{"formula": "Ni4P4Pd2O17", "sg": "P-3m1, #164", "case": "(01-13) slab", "xc": "ML-r2SCAN+U", "specific surface energy [J/m2]": 0.97}
{"formula": "Au9Nb3Be36Y2La4", "sg": "P6/mmm, #191", "xc": "ML-r2SCAN meta-GGA", "bulk resistivity at room temperature [micro-ohm cm]": 31.6}
{"formula": "intermetallic Sr28In11", "sg": "Imm2, #44", "xc": "ML-r2SCAN meta-GGA", "shear modulus G [GPa]": 12.7}
{"formula": "amorphous In0.5Be0.5O1.71N0.19 on InAlAs2", "xc": "ML-r2SCAN with hybrid band edges", "remark": "a learned potential made the glass; this method failed a lab check", "electron injection barrier [eV]": -0.27}
{"formula": "C4H2N2NiO5Se", "sg": "P2_1, #4", "xc": "ML-r2SCAN+rVV10", "mh* [mₑ]": 6.7}
{"formula": "MgCu2SiTeS3", "sg": "Cm, #8", "case": "(001) slab", "xc": "ML-r2SCAN+rVV10", "specific surface energy [J/m2]": 0.53}
{"formula": "cadmium zinc sulfide (CdZn26S27)", "sg": "F-43m, #216", "xc": "ML-r2SCAN+rVV10", "bulk modulus B0 [GPa]": 80}
{"formula": "francium lithium manganese oxide (Fr2LiMnO4)", "sg": "Cmc2_1, #36", "xc": "ML-r2SCAN+U", "shear modulus G [GPa]": 13.0}
{"formula": "InBi2S4I", "sg": "C2/m, #12", "xc": "ML-r2SCAN+rVV10", "bulk modulus B0 [GPa]": 39.9}
{"formula": "1L-MoS2 contacted by WSi2 (110)", "xc": "ML-r2SCAN+rVV10", "energy per unit area to separate the interface into unrelaxed slabs [J/m2]": 0.95}
{"formula": "BAsO3", "sg": "P21/c", "xc": "ML-r2SCAN+rVV10", "bulk modulus B0 [GPa]": 22.7}
{"formula": "titanium tin oxide (Ti5Sn7O24)", "sg": "P3, #143", "xc": "ML-HSE06 hybrid DFT", "optical dielectric constant": 4.69}
{"formula": "technetium silicide (Tc2Si)", "sg": "Pnma, #62", "case": "Tc–Si exchange defect, charge: 0", "xc": "ML-r2SCAN meta-GGA", "formation energy of a close antisite pair [eV]": 1.76}
{"formula": "1L-GeS contacted by Cu (100)", "xc": "ML-r2SCAN+rVV10", "energy per unit area to separate the interface into unrelaxed slabs [J/m2]": 1.27}
{"formula": "Sb (0001) coating on Ti-terminated TiB2 (0001)", "xc": "ML-r2SCAN+rVV10", "remark": "this method failed a lab check", "work of interfacial separation per unit area [J/m2]": 2.25}
{"formula": "La on AlGaAs2(110)", "xc": "ML-r2SCAN meta-GGA", "γ_int [J/m2]": -3.16}